About these data: all values are estimated by a machine-learned model of the named method and are neither calculated nor measured. Some random noise has been added.

The ML-r2SCAN+rVV10 relaxed separation work (lower of the values for leaving the impurity on the film or on the substrate) for thallium (0001)/lithium tantalate (10-10) with 12.8 hydrogen atoms per square nanometre between film and substrate (remark: this method failed a lab check: a work of adhesion's change between two substrates) is 0.35 J/m2.
For a film of lead (001) on nickel monosilicide (011) with 1.3e15 fluorine atoms per square centimetre at the interface (remark: this method has passed no lab check, and failed one on pairs that react), the ML-r2SCAN+rVV10 work of separation (relaxed separated slabs minus the joined interface, per unit area, with the impurity on its preferred side) is about 0.9 J/m2.
ML-HSE06 puts the binding energy Eb (neutral pair from neutral constituents, positive if bound) for a manganese interstitial adjacent to gallium-site lithium in wurtzite GaN at 5.3 eV.
Applied to one hafnium atom in an interstitial position at the junction of YPt3 and germanium (111) (remark: an idealized interface), ML-r²SCAN gives the interfacial dopant segregation energy as -3.77 eV.
If you need the Eb (neutral pair from neutral constituents, positive = bound) for the Cd–S complex (Cd_Zn–S_i) in GaInO4Zn (P2/m, ordered alloy), ML-HSE06 gives about 0.74 eV.
Estimated capture energy (drop in energy on adding one neutral interstitial to the neutral cluster) for Si containing the palladium interstitial attached to a dopant-vacancy complex of composition Sn4V (ML-HSE06): 1.25 eV.
Q: What is the ML-HSE06 binding energy Eb (energy released on pairing) for neutral pair from neutral constituents for Te on O's site next to interstitial Ni in rutile TiO2 (P42/mnm)? A: about 0.1 eV.
